Output of a DFT surrogate for materials that may not exist (not calculations):

compound; method; interfacial energy σ [J/m2]
ZnO(000-1) with a La2Sb overlayer; ML-r²SCAN; -4.7
Sc2Sb on Ga2AsP(110); ML-r²SCAN; -0.6
Pt7Cu on β-Ga2O3(-201); ML-r²SCAN; 1.8
V3Ir on SiGe(001); ML-r²SCAN; 1.0
ReSi on AlP(110); ML-r²SCAN; 1.6
InAs(100) with a PdH overlayer; ML-r²SCAN; 0.1
c-BN(001) with a ZrNi2Ga overlayer; ML-r²SCAN; 3.7
Ga2AsP(110) with a MoSi2 overlayer; ML-r²SCAN; 1.8
AlSb(001) with an YCu2 overlayer; ML-r²SCAN; -0.3
ZnS(001) with a MoAl5 overlayer; ML-r²SCAN; 0.8
diamond(110) with a TiPt3 overlayer; ML-r²SCAN; 4.3
AlGaAs2(001) with a TiCu2Al overlayer; ML-r²SCAN; 0.9
InAlP2(110) with a GdSi overlayer; ML-r²SCAN; -0.4
FeB4 on N-terminated diamond(110); ML-r²SCAN; 5.1
GaN(10-10) with a TiRu overlayer; ML-r²SCAN; 1.4
α-Ga2O3(11-20) with a Ta2AlC overlayer; ML-r²SCAN; -2.8
YSi on diamond(001); ML-r²SCAN; 3.7
SiGe(100) with an Yb3Ge5 overlayer; ML-r²SCAN; 0.8
BP(001) with a Be5Au overlayer; ML-r²SCAN; 1.2
NiB on O-terminated diamond(001); ML-r²SCAN; -1.4
InAlAs2(001) with a ScH2 overlayer; ML-r²SCAN; 0.1
Ga2AsP(001) with a Co2Si overlayer; ML-r²SCAN; 1.5
F-terminated diamond(110) with an AuCu3 overlayer; ML-r²SCAN; -3.6
AlSb(001) with a Sc5Pb3 overlayer; ML-r²SCAN; -0.1
BP(001) with a Pt7Cu overlayer; ML-r²SCAN; 0.2
Ta2AlC on ZnO(0001); ML-r²SCAN; -3.3
VGe2 on GaAs(001); ML-r²SCAN; 1.1
GaN(0001) with an YIr overlayer; ML-r²SCAN; 0.9
TiH2 on Si(111); ML-r²SCAN; 0.9
InP(100) with a CaGe2 overlayer; ML-r²SCAN; -0.3
AlN(0001) with a Nb2Se3 overlayer; ML-r²SCAN; 2.0
CdS(10-10) with an AuCu overlayer; ML-r²SCAN; 0.8